Machine-learning estimates, not calculations

We ran surrogate r2SCAN+rVV10 on the Ba(110)/LaPO₄(010) (monazite type) interface (remark: this method failed a lab check: a work of adhesion's change between two substrates) and found that its reversible work per unit area to separate the interface into two free surfaces is 0.65 J m⁻².
When a R3̄m LiPb(112̄0)/P4/nmm SrTiN₂(001) junction is calculated with surrogate r2SCAN+rVV10 (remark: this method failed a lab check: work of separation), the work per unit area to separate the interface into two free surfaces is 0.67 J m⁻².